Machine-learning estimates, not calculations

{"compound": "Fe(111)/InN(0001)A interface", "method": "ML-predicted r2SCAN+rVV10", "remark": "this method failed a lab check: work of separation", "work of separation (WoS) [J/m^2]": 2.52}
{"compound": "CoGe2(111)/Cu(100) interface", "method": "ML-predicted r2SCAN+rVV10", "work of separation (WoS) [J/m^2]": 2.55}
{"compound": "t-ZrO2(100)/HoNiSb(110) interface", "method": "ML-predicted r2SCAN+rVV10", "work of separation (WoS) [J/m^2]": 1.66}
{"compound": "Ir(100)/ScSe(100) interface", "method": "ML-predicted r2SCAN+rVV10", "work of separation (WoS) [J/m^2]": 3.44}
{"compound": "Mo5Ge3(110)/Ni3Si(110) interface", "method": "ML-predicted r2SCAN+rVV10", "work of separation (WoS) [J/m^2]": 4.83}
{"compound": "Fm-3m Al(100) on I41/amd NbBO4(110)", "method": "ML-predicted r2SCAN+rVV10", "remark": "this method failed a lab check: work of separation", "work of separation (WoS) [J/m^2]": 1.69}
{"compound": "Rh(111)/NdOCl(001) interface", "method": "ML-predicted r2SCAN+rVV10", "remark": "this method failed a lab check: work of separation", "work of separation (WoS) [J/m^2]": 0.63}
{"compound": "MgTe2(110)/KMgH3(110) interface", "method": "ML-predicted r2SCAN+rVV10", "work of separation (WoS) [J/m^2]": 0.69}
{"compound": "TbAs(100)/MgSb2O6(100) interface", "method": "ML-predicted r2SCAN+rVV10", "remark": "this method failed a lab check: work of separation", "work of separation (WoS) [J/m^2]": 1.59}
{"compound": "IrSi(011)/LiC(011) interface", "method": "ML-predicted r2SCAN+rVV10", "remark": "this method failed a lab check: work of separation", "work of separation (WoS) [J/m^2]": 1.48}
{"compound": "Ru(0001)/InPO4(112) interface", "method": "ML-predicted r2SCAN+rVV10", "remark": "this method failed a lab check: work of separation", "work of separation (WoS) [J/m^2]": 1.37}
{"compound": "VNi3(112)/Zr3O(0001) interface", "method": "ML-predicted r2SCAN+rVV10", "work of separation (WoS) [J/m^2]": 4.76}
{"compound": "Im-3m Ta(110) on P63/mmc LiO(11-20)", "method": "ML-predicted r2SCAN+rVV10", "remark": "this method failed a lab check: work of separation", "work of separation (WoS) [J/m^2]": 6.09}
{"compound": "Nb(100)/PbBrF(001) interface", "method": "ML-predicted r2SCAN+rVV10", "remark": "this method failed a lab check: work of separation", "work of separation (WoS) [J/m^2]": 1.23}
{"compound": "Pm-3m TbHg(100) on Fm-3m TiC(100)", "method": "ML-predicted r2SCAN+rVV10", "work of separation (WoS) [J/m^2]": 2.61}
{"compound": "PrMg2(100)/YbHg(110) interface", "method": "ML-predicted r2SCAN+rVV10", "work of separation (WoS) [J/m^2]": 1.83}